Estimates from a network trained on simulations for real and hypothetical materials:

With ML-r²SCAN+rVV10, we obtain for the (10-11) face of Cu₂Ge₃Te₇As₂Pb [P3c1] an ionization potential of 4.84 eV.
Calculations on the interface between Pb(001) and BaWO₄(001) with ML-r²SCAN+rVV10 with HSE06 band edges yield an electron barrier of 2.06 eV.
With ML-r²SCAN+rVV10 with HSE06 band edges, we obtain for the Bi₂Se₃(0001)/TlBiS₂(0001) heterojunction a valence offset (film less substrate) of -1.19 eV.
Calculations on C₁₃H₉NO₆ [Fddd] with ML-r2SCAN yield a mean electron effective mass of 6.4 electron masses.
With ML-r²SCAN+rVV10, we obtain for C₁₆H₁₄ClNO₃Se [P1] a mean electron effective mass of 7.1 electron masses.
With ML-r2SCAN, we obtain for crystalline WC on top of amorphous SiO₂ (remark: a learned potential made the glass; this method failed a lab check) an effective work function of 4.24 eV.
Calculations on V₂Mn₅Ge [Pbam] with ML-r2SCAN yield a plasma frequency of 2.83 eV.
Calculations on the (01-1) surface of Na6Be2O5 [P1] with ML-r2SCAN yield an ionization potential of 3.10 eV.
With ML-r2SCAN, we obtain for InP(001) with a Sc₃In overlayer an interface energy of -1.72 J/m².
With ML-HSE06, we obtain for Li₃Tl₂UTe₆ [P2₁/c] a predicted band gap of 0.48 eV.
With ML-r²SCAN+U+rVV10, we obtain for the (120) face of bismuth oxide [P4₂/m] a surface energy of 0.42 J/m².
With ML-HSE06, we obtain for Ca₅(VO₄)₃Br [C2] an electronic permittivity of 3.30.